Formula & Method & Remark & Result \\
\hline
amorphous Sr43Se35Al15Mg7 oxide & an ML model of a learned potential & - & density 3.96 g/cm³ \\
amorphous silicon-antimony-selenium-sulfur (4 at.% Si, 10 at.% Sb, 71 at.% Se and 15 at.% S) & ML-HSE06 hybrid DFT & a learned potential made the glass & predicted gap without tail states 2.00 eV \\